Estimates, from a fitted model

# ML-estimated highest zone-centre phonon frequency [cm^-1]; ML-estimated heat of formation [eV/atom]
Ag1 S2 481 -0.09
Si2 Te6 Zn3 441 -0.36
Mn0.7Fe0.3CO3 1467 -1.7
B2 Cd2 S5 965 -0.60
RbHo2Si2 335 -0.55
TlAg1.85Fe0.15S2 328 -0.23
C3 Cs4 N10 P4 S3 2033 -0.59
YCo0.93Fe0.07O3 668 -2.6